compound; method; remark; φBn [eV]
cubic NbC (100)/orthorhombic InGaN2 (100) [wurtzite (11-20)]; ML-r2SCAN+rVV10 with HSE06 band edges; this method failed a lab check; -0.02
Pnma PtGe(001) on P4mm PbTiO3(100); ML-r2SCAN+rVV10 with HSE06 band edges; this method failed a lab check; 0.52
CsCl-type YbPd (111)/rhombohedral NaScO2 (10-14); ML-r2SCAN+rVV10 with HSE06 band edges; this method failed a lab check; 1.88
cubic Fe (111)/rhombohedral BaSnF6 (11-20); ML-r2SCAN+rVV10 with HSE06 band edges; this method failed a lab check; 0.80
trigonal PtSe2 (0001)/rhombohedral CsICl2 (01-12), fit 2; ML-r2SCAN+rVV10 with HSE06 band edges; this method failed a lab check; 1.28
P4/nmm HfSiS(001) on F-43m SiC(110); ML-r2SCAN+rVV10 with HSE06 band edges; this method failed a lab check; 0.52
Fd-3m Bi2Ir2O7(111) on Pa-3 FeS2(100); ML-r2SCAN+rVV10 with HSE06 band edges; this method failed a lab check; 0.43
trigonal Ta2C (10-10)/spinel MgIn2S4 (100); ML-r2SCAN+rVV10 with HSE06 band edges; this method failed a lab check; 0.35
tetragonal Sn (110)/cubic InP (110); ML-r2SCAN+rVV10 with HSE06 band edges; this method failed a lab check; 0.47
CsCl-type HoHg (110)/tetragonal HfO2 (001); ML-r2SCAN+rVV10 with HSE06 band edges; "this method failed a lab check; 4f levels left out"; 1.25
tetragonal MoSi2 (110)/cubic CoCr2O4 (110); ML-r2SCAN+rVV10 with HSE06 band edges; this method failed a lab check; 1.80
fcc Cu (111)/cubic GaSb (110); ML-r2SCAN+rVV10 with HSE06 band edges; this method failed a lab check; 0.39
hexagonal Hf2S (0001)/X1-La2SiO5 (010); ML-r2SCAN+rVV10 with HSE06 band edges; this method failed a lab check; 1.60
cubic LaH2 (110)/Bi2SeTe2 (001) [P4/nmm]; ML-r2SCAN+rVV10 with HSE06 band edges; this method failed a lab check; -0.69
I4/mmm HfH2(112) on Pnnm In4Se3(010); ML-r2SCAN+rVV10 with HSE06 band edges; this method failed a lab check; -0.05
P-6m2 MoP(0001) on Fd-3m MgSc2S4(110); ML-r2SCAN+rVV10 with HSE06 band edges; this method failed a lab check; 0.36